Surrogate-model predictions

WB(001) [I41/amd] grown on HfGe2(001) [Cmcm] by estimated r²SCAN+rVV10 -> work of separation 2.84 J/m²
Nb3Si2(110) [P4/mbm] grown on RbAu(110) [Pm-3m] by estimated r²SCAN+rVV10 (remark: this method failed a lab check: work of separation) -> work of separation 1.81 J/m²
TaNi3(010) [Pmmn] grown on Mg(10-10) [P63/mmc] by estimated r²SCAN+rVV10 -> work of separation 3.37 J/m²
P42/m La2Pd2O5(100) on P63/mmc TlInS2(0001) by estimated r²SCAN+rVV10 -> work of separation 0.47 J/m²
W(110) [Im-3m] grown on HfMo2(110) [Fd-3m] by estimated r²SCAN+rVV10 -> work of separation 5.43 J/m²
NiAl(110)/andalusite-type Al2SiO5(101) interface by estimated r²SCAN+rVV10 (remark: this method failed a lab check: a work of adhesion's change between two substrates) -> work of separation 0.86 J/m²
HfC(100) [Fm-3m] grown on NdPt2(111) [Fd-3m] by estimated r²SCAN+rVV10 -> work of separation 2.54 J/m²
Au(111) [Fm-3m] grown on InAs(100) [F-43m] by estimated r²SCAN+rVV10 (remark: this method failed a lab check: work of separation) -> work of separation 1.25 J/m²
Os(0001)/calcium hexaboride-type YB6(111) interface by estimated r²SCAN+rVV10 (remark: this method has passed no lab check, and failed one on pairs that react) -> work of separation 3.5 J/m²
SrGa4(112) [I4/mmm] grown on TiSi(001) [Pnma] by estimated r²SCAN+rVV10 -> work of separation 1.74 J/m²
Pm-3m ScAl3(100) on Pm-3m RuAl(100) by estimated r²SCAN+rVV10 -> work of separation 6.84 J/m²
Li3As(10-10) [P63/mmc] grown on KDyS2(10-14) [R-3m] by estimated r²SCAN+rVV10 -> work of separation 0.61 J/m²
TiTc(111) [Pm-3m] grown on LiBr(110) [Fm-3m] by estimated r²SCAN+rVV10 (remark: this method failed a lab check: work of separation) -> work of separation 0.72 J/m²
Hf(10-11) [P63/mmc] grown on TiC(100) [Fm-3m] by estimated r²SCAN+rVV10 -> work of separation 3.86 J/m²
CoSn2(110) [I4/mcm] grown on Li2Te(111) [Fm-3m] by estimated r²SCAN+rVV10 (remark: this method failed a lab check: work of separation) -> work of separation 0.53 J/m²
Cmmm CdUO4(010) on R3m InSe(0001) by estimated r²SCAN+rVV10 -> work of separation 0.27 J/m²
Pm-3m HoRh(110) on I4/mcm Co2B(101) by estimated r²SCAN+rVV10 -> work of separation 3.78 J/m²
Pd7Se4(110) [P21212] grown on CrSb(10-10) [P63/mmc] by estimated r²SCAN+rVV10 -> work of separation 1.95 J/m²
CaZn2As2(10-11) [P-3m1] grown on GdTaO4(010) [P2/c] by estimated r²SCAN+rVV10 -> work of separation 0.63 J/m²
Fm-3m TiN(100) on C2/m SrBi2O4(100) by estimated r²SCAN+rVV10 (remark: this method failed a lab check: work of separation) -> work of separation 0.68 J/m²
Pt(100) [Fm-3m] grown on SnSe2(0001) [P-3m1] by estimated r²SCAN+rVV10 (remark: this method failed a lab check: work of separation) -> work of separation 2.04 J/m²
Pbam Y4C5(010) on P63/mmc Co(10-11) by estimated r²SCAN+rVV10 -> work of separation 3.27 J/m²
LiH(100) [Fm-3m] grown on Si3Ge(210) [P-4m2] [diamond structure (310)] by estimated r²SCAN+rVV10 -> work of separation 0.84 J/m²
AuSn(0001) [P63/mmc] grown on Ti3Al(0001) [P63/mmc] by estimated r²SCAN+rVV10 -> work of separation 3.14 J/m²